Estimates, from a fitted model

For each compound: ML-estimated volume per atom [Å³]; ML-estimated hardness [GPa]; ML-estimated linear thermal expansivity [10⁻⁶/K]; ML-estimated thermal conductivity κ [W m⁻¹ K⁻¹]
C6H11N2BiSe4 (space group P-1, triclinic), 13.46 1.4 23.1 1.70
Hf4In2O13Rb4, 15.29 7.2 9.4 2.45
AlFeTb4, 25.2 3.3 12.3 1.03
BrHLu, 19.00 2.8 20.0 2.52
BCrO6W, 10.37 12 6.6 5.7
Br4Mn4Na2OP2, 23.3 2.2 23.9 1.26
N3Na4Ta, 15.82 3.3 21.9 3.67
NdRu4As12, 18.06 7.9 9.2 3.22
Nb3O12Te2Tl, 14.77 4.9 9.0 1.19
Cl9Cs3Ho2, 32.1 0.69 30.4 0.72
CaAsH5C4N2O4, 11.18 2.2 20.3 1.77
Ge3TaTi5 (space group P63/mcm, hexagonal), 16.20 10 10.0 9.9
FeSc2Se4, 23.4 2.9 9.4 2.55
Y2SiAs2O2 (space group P63/mmc), 18.49 6.7 10.0 3.07
Al7Co2Ga2O22Sr2Ti2, 11.90 9 5.7 2.35
BaEuO9RbSi3, 15.22 7.8 8.6 2.68
CuI11NaZr2, 39.0 1.0 26.8 0.500
CrO7PbSe2, 14.28 3.4 16.3 1.37
Al2Ga5Na9Sb10, 27.7 1.9 24.6 1.35
O14S3Ta2 (space group Pna21, orthorhombic), 13.33 5.2 8.3 4.16
VPb2Ni (space group Fm-3m), 19.22 2.0 17.8 5.8
B2O6SiSr, 10.46 9 9.9 4.24
CaSiHgTe4 (space group P21/m), 31.3 1.5 16.3 0.58
B10ErTa2, 9.20 25 5.1 35.5